Machine-learning estimates, not calculations

- o-hafnium(IV) oxide in Pca2_1, complex of P at the O position and Zr at the Hf position: ML-estimated HSE (remark: shallow levels aren't counted) (7+/5+) level's depth below the conduction band minimum 4.74 eV